Learned estimates of DFT results for known or invented materials (not simulated directly)

a-SiO₂ with an Y₃Pt metal gate by ML-r2SCAN (remark: a learned potential made the glass; this method failed a lab check) => effective work function 3.2 eV
V (P6₃/mmc), dilute Si impurity by ML-r2SCAN => heat of solution from its element -1.6 eV
SrDyAuSe₃ (Pnma) by ML-r2SCAN => mean lattice thermal conductivity with one isotope of each element at 300 K by the Boltzmann equation in r2SCAN 0.8 W/(m K)
Y₃InTe₆ (I4₁/amd) by ML-r2SCAN => static dielectric constant 15